Estimates, from a fitted model

Columns: ML-estimated Hill shear modulus [GPa]; ML-estimated volume per atom [Å³]; ML-estimated thermal conductivity λ [W/mK]; ML-estimated melting point [K]
Ba₀.₄₂Ni₄Sb₆.₁Sn₅.₉: 46.0, 22.8, 21.2, 1039
Mg₀.₃Cd₀.₇: 19.4, 21.3, 63, 696
Cs₃SrBeCl₇: 8.2, 32.1, 0.51, 895
Ga₂SiO₅: 77, 11.00, 6.5, 1792
ZnSiAsP: 50.0, 20.1, 11.7, 1488
Mn₅Si₀.₈₆P₀.₁₄B₂: 116, 10.20, 10.2, 1721
OMo₂: 85, 12.32, 17.6, 1889
Te₂BrN₂: 10.4, 24.6, 1.53, 510
GdCuGe: 49.7, 19.59, 9.9, 1591
Al₀.₈Co₆.₃₂Gd₀.₂₂W₀.₆₆: 82, 12.09, 13.5, 1523
NdRuCu₄ (Pbam): 41.0, 15.25, 15.5, 1225
Fe₄As₃.₆₃Ge₈.₃₇: 66, 16.02, 5.1, 985
Fe₀.₉₄Ni₀.₀₆: 72, 11.84, 59, 1606
LaCd₅: 23.3, 24.0, 21.9, 1045
BaSnCo2Se6: 18.3, 24.8, 0.90, 1156
Ga0.9Bi0.1: 20.6, 20.6, 16.2, 455
Ba₃InSb₃: 17.8, 38.3, 0.77, 1351
Ho₃TlC: 68, 22.6, 2.35, 1958
Ti₃Al₄V₆N₄: 114, 12.21, 21.3, 2097
CaNi₂Sb₂: 28.4, 19.69, 30.3, 1412
MgAu₂: 27.8, 17.25, 129, 1314
Co₂O₃: 113, 8.95, 17.2, 1777
TiVBr: 32.0, 18.87, 5.7, 1583
Si₀.₈₈Cr₀.₁₂O₁.₉₇₂H₀.₀₁₆: 48.2, 13.05, 4.80, 1581